# Output of a DFT surrogate

SrBi<sub>2</sub>O<sub>4</sub> (C2/m), Sr<sub>i</sub> defect, at the chemical potential limit most favorable to the defect by ML-r2SCAN+rVV10 with HSE06 band edges (remark: further charges may be stable) -> midgap formation energy 2.04 eV